Estimated by a model fitted to DFT

{"formula": "4H-SiC", "case": "Al on Si's site next to interstitial N", "xc": "ML-estimated HSE06", "fixed-charge binding energy for Al_Si(-1) + N_i(-1) → Al_Si–N_i(-2) [eV]": -0.31}
{"formula": "cubic BN", "case": "complex of substitutional As on the N sublattice and Mg substituting for B", "xc": "ML-predicted HSE06", "binding energy (positive if they attract) (As_N(+2) + Mg_B(+1) → As_N–Mg_B(+3)) [eV]": 3.26}
{"formula": "2H-WS2", "sg": "P63/mmc", "case": "complex of the Si-on-W substitution and Fe substituting for W at nearest-neighbour separation", "xc": "ML-predicted HSE06", "energy lowering upon pairing, Fe_W(0) + Si_W(-1) → Fe_W–Si_W(-1) [eV]": 0.08}
{"formula": "α-Al2O3", "case": "Ge_Al-Cu_i complex", "xc": "ML-HSE06", "complex binding energy with E_F at mid-gap [eV]": -0.26}
{"formula": "wurtzite GaN", "case": "La_Ga-F_i complex", "xc": "surrogate HSE06", "binding energy (Fermi level at mid-gap) [eV]": 0.73}
{"formula": "bixbyite In2O3", "case": "F on O's site next to Li on In's site", "xc": "ML-HSE06", "binding energy (positive if they attract) (F_O(+1) + Li_In(-2) → F_O–Li_In(-1)) [eV]": 1.34}
{"formula": "wurtzite ZnO", "case": "Be on the Zn sublattice in the first coordination shell of the As_O substitutional defect", "xc": "ML-estimated HSE06", "fixed-charge binding energy for As_O(+3) + Be_Zn(+1) + h⁺ → As_O–Be_Zn(+5) [eV]": 1.68}
{"formula": "InGaZnO4", "sg": "P2/m", "case": "Be_Ga-W_Zn pair, an ordered alloy", "xc": "estimated HSE06", "binding energy with pair and constituents neutral [eV]": 2.74}